Hf3As4Pd6Se14 (Cm) by ML-r2SCAN+rVV10 => F_vib(298 K) -32 meV per atom
CuLuSr5BrO7 (I-4) by ML-r2SCAN => F_vib(298 K) 2 meV per atom
AcBiTe3 (R3m) by ML-r2SCAN+rVV10 => F_vib(298 K) -79 meV per atom
MoYP (P-62m) by ML-r2SCAN => F_vib(298 K) 0 meV per atom
Cu2CsICl2 (P21/m) by ML-r2SCAN+rVV10 => F_vib(298 K) -64 meV per atom
NbTa7Se8N8 (R3) by ML-r2SCAN => F_vib(298 K) 12 meV per atom
CaZnF4 (I41/a) by ML-r2SCAN+rVV10 => F_vib(298 K) 10 meV per atom
GeB4O7 (Pmn21) by ML-r2SCAN => F_vib(298 K) 109 meV per atom
terbium metaborate (TbB3O6) (P1) by ML-r2SCAN => F_vib(298 K) 97 meV per atom
Nb2SnSe4S2 (R3m) by ML-r2SCAN+rVV10 => F_vib(298 K) -18 meV per atom
CdCa3O4 (Pmn21) by ML-r2SCAN => F_vib(298 K) 22 meV per atom
AlAgF6 (R-3) by ML-r2SCAN => F_vib(298 K) 31 meV per atom
ZrSrNSF (Pmmn) by ML-r2SCAN => F_vib(298 K) 8 meV per atom
Ca2LaAuF8 (I4/mmm) by ML-r2SCAN+rVV10 => F_vib(298 K) 1 meV per atom
SnAuY (F-43m) by ML-r2SCAN => F_vib(298 K) -46 meV per atom
Sr3BaTe4 (Pm-3m) by ML-r2SCAN+rVV10 => F_vib(298 K) -67 meV per atom